Crystal & Symmetry & Case & Method & Remark & Result \\
\hline
LaInNi2 & Pnma & (101) surface & an ML model of the study of adsorption in HSE06+D4 (starting from r²SCAN's structures) & - & N adsorption energy (HSE06+D4) -1.04 eV \\
amorphous tellurium titanium aluminum silicon oxide (Te$_{0.63}$Ti$_{0.16}$Al$_{0.14}$Si$_{0.07}$O$_{1.93}$) & - & - & ML-r²SCAN+rVV10 & a learned potential made the glass & Young's modulus of elasticity 55 GPa \\